Estimates, from a fitted model

In Ga$_4$Se$_3$, ML-estimated electron work function is 4.37 eV.

Gd$_6$Te$_5$O$_{12}$ -> ML-estimated band gap: 2.43 eV